Estimated by a model fitted to DFT

Formula; Method; Remark; Work of separation W_sep [J m⁻²]
Pnnm CaBr2(100) on R-3c TeO3(01-12); ML-r2SCAN+rVV10; -; 1
Nb2O5(110) covered by La(111); ML-r2SCAN+rVV10; this method failed a lab check: a work of adhesion's change between two substrates; 2.9
tetragonal CrO2(101)/tetragonal Sn(101) junction; ML-r2SCAN+rVV10; -; 1.2
cubic Co(111)/cubic Ag(111) junction; ML-r2SCAN+rVV10; -; 2.7
R-3c LaCuO3(11-20) on Cmcm YSi(111); ML-r2SCAN+rVV10; -; 4.7
cubic Mo(111)/hexagonal AlB2(0001) junction; ML-r2SCAN+rVV10; -; 4.3
cubic Pt(100)/cubic Cr(100) junction; ML-r2SCAN+rVV10; -; 5
Fm-3m Ni(100) on P63/mmc SrCuAs(10-10); ML-r2SCAN+rVV10; this method failed a lab check: work of separation; 1.8